| formula | space group | theory | predicted energy band gap [eV] |
|---|---|---|---|
| La2Li4O5 | #167 | ML-r2SCAN+rVV10 | 4.02 |
| Cu2K2Mg11PdS13 | #164 | ML-r2SCAN+rVV10 | 0.50 |